# Surrogate-model predictions (not calculations)

crystal & symmetry & theory & formation energy [eV atom⁻¹] \\
\hline
Cd$_5$Te$_4$Se & P3m1, trigonal & ML-HSE06 & -0.61 \\